Crystal	Symmetry	Case	Functional	Remark	Result
Ca2Gd2Mg16Zn3	P3m1	-	ML-r2SCAN	-	formation energy per atom -0.10 eV/atom
InAlAs (In content 12.5%)/InGaAs (In content 6.25%) heterostructure, (001) orientation, at the in-plane lattice constant of Si₀.₅₉Ge₀.₄₁	-	-	ML-HSE06 + spin-orbit coupling	this method failed a lab check	VBM of In₀.₁₂₅Al₀.₈₇₅As relative to In₀.₀₆₂₅Ga₀.₉₃₇₅As -0.46 eV
Nb₄CrGe₂Si	I4/mcm	(110) face	ML-BEEF-vdW, on RPBE's structures	-	ΔE_ads of H* (DFT, BEEF-vdW) -0.68 eV
Ti-doped GeO₂ glass (6 cation % Ti)	-	-	ML-r2SCAN	a learned potential made the glass	predicted E_gap (incl. tail states) 3.80 eV
GdWSe4Br	P-1	at 300 K	ML-r2SCAN	-	lattice contribution to thermal conductivity in the isotopically pure limit 0.94 W/(m K)
Th2Cu7Sc3	P2/m	-	ML-r2SCAN	-	ρ(300 K) 50 micro-ohm cm
LuCaCu₄Al₂	P-6m2	-	ML-r2SCAN	-	B0 77 GPa
AlV₃O₉	C2/c	zirconium dopant on a vanadium site, in the growth that favours it most	ML-r2SCAN with HSE06 band edges	further charges may be stable	formation energy with the Fermi level at midgap 2.83 eV